A fitted model's guesses.

crystal & space group & method & electron-phonon resistivity at 300 K [μΩ cm] \\
\hline
Sc4GaSiN2 & P-421m & ML-r2SCAN meta-GGA & 28.6 \\
Cu2 Zn2 Zr1 & P-3m1 & ML-r2SCAN meta-GGA & 17.9 \\
Cu2 Ru2 Sb1 Y4 & R-3m & ML-r2SCAN meta-GGA & 47 \\
W3 Zn1 & Immm & ML-r2SCAN meta-GGA & 16.5 \\